Machine-learning estimates, not calculations

crystal, symmetry, system, method, remark, result
ferroelectric orthorhombic hafnium dioxide, -, complex of a beryllium-on-hafnium substitution and a tantalum-on-hafnium substitution, ML-predicted HSE06, -, association energy for Fermi level in the middle of the gap (isolated defects minus complex) 0.66 eV
alpha-quartz SiO2, P3221, N on O's site next to Sc on Si's site, ML-HSE06, -, association energy for N_O^{-} + Sc_Si^{-} -> (N_O–Sc_Si)^{2-} (isolated defects minus complex) -1.61 eV
hafnium zirconate, Pc, "complex of an indium-on-hafnium substitution and a silicon-on-hafnium substitution, long-range-ordered alloy", ML-estimated HSE06, -, association energy for In_Hf^{-} + Si_Hf^{+} -> (In_Hf–Si_Hf)^{0} (isolated defects minus complex) 0.45 eV
sapphire (aluminium oxide), -, complex of a lithium-on-aluminum substitution and vanadium at an interstitial site, ML-predicted HSE06, shallow levels aren't counted, (+/0) level's depth below the conduction band minimum 4.91 eV
gallium(III) phosphide, -, complex of a selenium-on-phosphorus substitution and a tellurium-on-phosphorus substitution, estimated HSE06, -, association energy for Se_P^{+} + Te_P^{+} -> (Se_P–Te_P)^{2+} (isolated defects minus complex) -0.37 eV
monoclinic zirconium oxide, -, complex of a phosphorus-on-oxygen substitution and a tungsten-on-zirconium substitution, estimated HSE06, -, association energy for P_O^{6+} + W_Zr^{2+} -> (P_O–W_Zr)^{8+} (isolated defects minus complex) -1.42 eV
carborundum, P63mc, "magnesium diffusing interstitially, 4H, +2 charge state", estimated r²SCAN, -, migration barrier 2.36 eV
wurtzite GaN, P63mc, I on N's site next to P on N's site, surrogate HSE06, -, association energy for I_N^{0} + P_N^{0} -> (I_N–P_N)^{0} (isolated defects minus complex) 0.14 eV
2H-MoS2, P63/mmc, interstitial Cu next to interstitial N, ML-predicted HSE06, -, association energy for Fermi level at the valence band maximum (isolated defects minus complex) 0 eV
beta-Ga2O3, C2/m, N on O's site next to interstitial Be, ML-HSE06, -, association energy for N_O^{-} + Be_i^{2+} -> (N_O–Be_i)^{+} (isolated defects minus complex) 1.63 eV
wurtzite AlN, P63mc, Se on N's site next to a vacancy of N, surrogate HSE06, -, association energy for Se_N^{0} + V_N^{-} -> (Se_N–V_N)^{-} (isolated defects minus complex) 1.97 eV
cubic diamond (carbon), -, complex of substitutional boron and substitutional gallium, ML-estimated HSE06, shallow levels aren't counted, (−/2−) level relative to the valence band maximum 3.95 eV
germanium, -, complex of substitutional boron and carbon at an interstitial site, estimated HSE06, -, association energy for Fermi level in the middle of the gap (isolated defects minus complex) 1.1 eV
h-boron nitride, -, complex of a calcium-on-boron substitution and beryllium at an interstitial site, surrogate HSE06, shallow levels aren't counted, (+/−) level relative to the valence band maximum 4.82 eV
indium sesquioxide, Ia-3, "tungsten diffusing interstitially, bixbyite, +3 charge state", surrogate HSE06, -, migration barrier 1.81 eV
aluminium arsenide, -, "silicon diffusing interstitially, +2 charge state", surrogate r²SCAN, -, migration barrier 1.05 eV
zinc(II) oxide, -, "nitrogen diffusing interstitially, +3 charge state", ML-r²SCAN, -, migration barrier 1.23 eV
elemental silicon, -, complex of oxygen at an interstitial site and oxygen at an interstitial site, surrogate HSE06, -, association energy for O_i^{0} + O_i^{0} -> (O_i–O_i)^{0} (isolated defects minus complex) 0.64 eV